Task: estimate the ML-r2SCAN result for Al₂MoO₄(SeO₃)₂ (Pnma, No. 62).
Answer: density of states effective mass of holes 6.6 m_0